Predictions of a model fitted to DFT for possibly hypothetical materials (not calculations):

ML-HSE06 run on B₆PtS₅ (C2/m, No. 12) finished: predicted VBM–CBM gap = 1.40 eV
ML-HSE06 run on C₂H₂KN₉ (P2₁/c, No. 14) finished: predicted VBM–CBM gap = 4.92 eV
ML-HSE06 run on NiPtO (nickel platinum oxide) (P4/mmm, No. 123) finished: predicted VBM–CBM gap = 0.00 eV
ML-HSE06 run on BaGeO2 (Pmmn) finished: predicted VBM–CBM gap = 2.13 eV
ML-HSE06 run on MgBe₅N₄ (magnesium beryllium nitride) (R3m, No. 160) finished: predicted VBM–CBM gap = 3.88 eV
ML-HSE06 run on Ag₂HgSnSeS₃ (P1, No. 1) finished: predicted VBM–CBM gap = 1.11 eV
ML-DD-r2SCANH with spin-orbit coupling run on Ca₄BiSbTe₂O₇ (I4mm, No. 107) finished: predicted VBM–CBM gap = 0.91 eV
ML-HSE06 run on YNbTe₂ (yttrium niobium telluride) (Pmn2₁, No. 31) finished: predicted VBM–CBM gap = 0.03 eV
ML-HSE06 run on Ba₆In₃SiGe₂ (Amm2, No. 38) finished: predicted VBM–CBM gap = 0.00 eV
ML-HSE06 run on CsGdP₄O₁₂ (P2₁/c, No. 14) finished: predicted VBM–CBM gap = 7.48 eV
ML-HSE06 run on Rb₂InGa₄PI₈ (P6₃/m, No. 176) finished: predicted VBM–CBM gap = 1.95 eV
ML-HSE06 run on RbV₄NiS₇ (rubidium vanadium nickel sulfide) (R3̄m, No. 166) finished: predicted VBM–CBM gap = 0.55 eV
ML-HSE06 run on Y₆Pt₂C (yttrium platinum carbide) (P2₁/c, No. 14) finished: predicted VBM–CBM gap = 0.00 eV
ML-HSE06 run on NaScTe2 (P63mc) finished: predicted VBM–CBM gap = 1.39 eV
ML-HSE06 run on Sr2IrSnN (P4/mmm) finished: predicted VBM–CBM gap = 0.00 eV
ML-HSE06 run on Rb₄P₂S₆·6H₂O (P2₁/c, No. 14) finished: predicted VBM–CBM gap = 4.58 eV
ML-HSE06 run on K2ZrBi2Se6 (P21/m) finished: predicted VBM–CBM gap = 1.90 eV
ML-HSE06 run on Ca₇BeNb₈F₄₈ (calcium beryllium niobium fluoride) (R3m, No. 160) finished: predicted VBM–CBM gap = 1.65 eV
ML-HSE06 run on Rb₂ClF·2H₂O (Pmm2, No. 25) finished: predicted VBM–CBM gap = 6.63 eV
ML-HSEsol run on KZnPuTe3 (Cmcm) finished: predicted VBM–CBM gap = 1.47 eV
ML-HSE06 run on TiBr₄ (titanium tetrabromide) (Pmc2₁, No. 26) finished: predicted VBM–CBM gap = 3.25 eV
ML-HSE06 run on K4Li2WPdSb4 (I222) finished: predicted VBM–CBM gap = 0.69 eV
ML-HSE06 run on Sr₃Bi₂O₆ (strontium bismuth oxide) (R3̄, No. 148) finished: predicted VBM–CBM gap = 3.82 eV
ML-HSE06 run on Sc4NiTe2 (Pnma) finished: predicted VBM–CBM gap = 0.00 eV
ML-HSE06 run on ordered Mg₀.₂₅Zn₀.₇₅Te (I4̄2m, No. 121) finished: predicted VBM–CBM gap = 2.47 eV
ML-HSE06 run on U3ScSb5 (P63/mcm) finished: predicted VBM–CBM gap = 0.00 eV
ML-HSE06 run on TiSi₄Sb₂Ir (R3c, No. 161) finished: predicted VBM–CBM gap = 0.00 eV
ML-HSE06 run on KPbBrF₂ (Cmcm, No. 63) finished: predicted VBM–CBM gap = 4.91 eV
ML-HSE06 run on Al₂SiSe (Pna2₁, No. 33) finished: predicted VBM–CBM gap = 1.95 eV
ML-HSE06 run on Cs6LaDy2F15 (Cmcm) (remark: 4f levels left out) finished: predicted VBM–CBM gap = 8.13 eV
ML-HSE06 run on ZnBe₂Te₃ (zinc beryllium telluride) (R3̄, No. 148) finished: predicted VBM–CBM gap = 2.62 eV
ML-HSE06 run on Ba15CaZr4Ti12O48 (Cm) finished: predicted VBM–CBM gap = 3.90 eV